formula	space group	functional	C_abs/V of a small sphere in water (400–700 nm) [μm²/μm³]
La5Zn5Ga2	C2/m	ML-r2SCAN	20.8
SrIrB	P-6m2, hexagonal	ML-r2SCAN	15.2
Sc3NS2	P-3m1, trigonal	ML-r2SCAN	31.2
Sn4Pt2AsAl	P-6m2, hexagonal	ML-r2SCAN	12.0